Values estimated by a neural network for materials that may not exist

## Bi2O2(SO4) (C2/c), (100) surface
ML-r²SCAN+rVV10 results
VBM depth below vacuum: 6.13 eV

## Zr16NbPb15Cl12O36 (P1), (120) surface
ML-DFT-r2SCAN results
VBM depth below vacuum: 3.31 eV

## HgMg2Se2S (Cmc21), (110) surface
ML-r²SCAN+rVV10 results
VBM depth below vacuum: 6.39 eV

## 2H delafossite CuCoO2, (0001) surface
ML-DFT-r2SCAN results
VBM depth below vacuum: 4.56 eV